Estimates for ideal, clean interfaces

film of Pmmn Cu3Sn(021) on Cmce Bi2TeO6(110) by ML-r2SCAN+rVV10 (remark: this method failed a lab check: work of separation) → W_sep 1.49 J m⁻²
I4/mcm Ta5Si3(211) on P63/mmc Zr(10-11) by ML-r2SCAN+rVV10 → W_sep 4.04 J m⁻²
film of Pnma IrGe(001) on Pm-3m CsPbF3(100) by ML-r2SCAN+rVV10 (remark: this method failed a lab check: work of separation) → W_sep 0.7 J m⁻²
film of P6_3/mmc Nb4AlC3(0001) on Cmc2_1 Mg2PN3(100) by ML-r2SCAN+rVV10 (remark: this method failed a lab check: work of separation) → W_sep 1.63 J m⁻²
Pm-3m YbIn(110) on Pm-3m SrMg(100) by ML-r2SCAN+rVV10 → W_sep 1.53 J m⁻²
P63/mmc NiSb(10-11) on Im-3m Na(100) by ML-r2SCAN+rVV10 → W_sep 1.25 J m⁻²
film of Pnnm CaBr2(110) on R-3m RbNdSe2(10-14) by ML-r2SCAN+rVV10 → W_sep 0.52 J m⁻²
film of P-3m1 Sm2O2Se(01-11) on P6_3mc PbI2(0001) [4H polytype] by ML-r2SCAN+rVV10 → W_sep 0.15 J m⁻²
film of Fm-3m NdSb(100) on F-43m BN(110) by ML-r2SCAN+rVV10 (remark: this method failed a lab check: work of separation) → W_sep 0.65 J m⁻²
film of F-43m GaN(100) on Fm-3m KH(100) by ML-r2SCAN+rVV10 → W_sep 1.41 J m⁻²
film of R-3m PdCoO2(0001) on I4/mmm Ba2SnO4(001) by ML-r2SCAN+rVV10 (remark: this method failed a lab check: work of separation) → W_sep 1.2 J m⁻²
film of I4/mmm TiH2(101) on P6/mmm YbSi2(11-20) by ML-r2SCAN+rVV10 → W_sep 1.49 J m⁻²
Immm CsO(010) on Cc Cu2GeS3(010) by ML-r2SCAN+rVV10 → W_sep 0.56 J m⁻²
film of Fd-3m PrMg2(111) on F-43m InP(110) by ML-r2SCAN+rVV10 (remark: this method failed a lab check: work of separation) → W_sep 2.06 J m⁻²
film of Im-3m Na(110) on P2_1/m MoTe2(001) by ML-r2SCAN+rVV10 → W_sep 0.84 J m⁻²
film of P-3m1 MgCl2(0001) on Fm-3m SrCl2(111) by ML-r2SCAN+rVV10 → W_sep 0.17 J m⁻²